Machine-learning estimates, not calculations

surrogate r2SCAN+rVV10 run on tetragonal Hf2Si(101) deposited on β-WP2(010) finished: separation work = 3.45 J/m^2
surrogate r2SCAN+rVV10 run on MoSi2-type TaNi2(112) deposited on cubic KZnF3(100) (remark: this method failed a lab check: work of separation) finished: separation work = 2.25 J/m^2